Machine-learning estimates, not calculations

α-quartz SiO2, B_Si substitution next to interstitial iron
functional: ML-predicted HSE06
remark: shallow levels aren't counted
transition level above valence band (0/-1): 5.86 eV